# Properties predicted by machine learning

PdSn4 deposited on Si(111), with Li segregation / ML-r²SCAN with HSE06 band edges (remark: this method failed a lab check) / n-type SBH: 0.56 eV